Please note that all values here are machine-learned estimates of the indicated method's results, not actual calculations or measurements. Some random noise has been added.

With estimated HSE06, the neutral-state binding energy for one Hf atom in an interstitial position paired with one Li atom in place of a host Ge atom at nearest-neighbour distance in germanium is about 2.0 eV.
At the estimated r2SCAN level, the impurity-modified work of separation for MgB2(10-11) (aluminium diboride structure) covered first with 1.25 ML of S and then with Tl(0001) (remark: not checked against measurements) is 1.16 J/m2.
Our estimated r2SCAN estimate of the segregation energy (final minus initial energy as the dopant leaves the semiconductor interior for the best interface site) for an interstitial vanadium atom at the Si(110) face beneath a layer of HfN (remark: an idealized interface) is -2.4 eV.
In the estimated HSE06 description of one As atom in place of a host Si atom with the Zr_Ge substitutional defect as its nearest neighbour in SiGe (F-43m), the complex binding energy (sum of the two neutral formation energies minus that of the neutral pair) is 1.21 eV.
This section concerns Si3N4(0001) (β-silicon nitride structure) covered first with an amount of C equivalent to 2/3 ML and then with Pd(001) (remark: not checked against measurements), whose relaxed separation work in estimated r2SCAN is about 1.4 J/m2.
The estimated r2SCAN+rVV10 result for the work of separation (relaxed separated slabs minus the joined interface, per unit area, with the impurity on its preferred side) of Sn(100) on MoB2(10-14) (rhombohedral MoB2 structure) with Al at an areal density of 9.6 nm^-2 where the two meet (remark: this method has passed no lab check, and failed one on pairs that react) is 1.4 J/m2.
Here the segregation energy (energy change on moving the dopant from inside the semiconductor to its most stable interface site) for the FeCo2Si/Si(110) interface with substitutional Ge (remark: an idealized interface) is given by estimated r2SCAN as 0.2 eV.
Estimated HSE06 puts the binding energy (energy released when two neutral defects form a neutral pair) for a defect pair in Si with the Co_i defect next to the Sc interstitial at about 1.5 eV.
The estimated HSE06 result for the pair binding energy of Ru occupying one Si site paired with a single Cd atom replacing Si at nearest-neighbour distance in SiGe (F-43m) (remark: all defects neutral) is about 0.41 eV.
The neutral-pair binding energy obtained with estimated HSE06 for the W-on-Ga substitution directly beside a vacancy left by a missing As atom in zinc-blende GaAs is 0.77 eV.
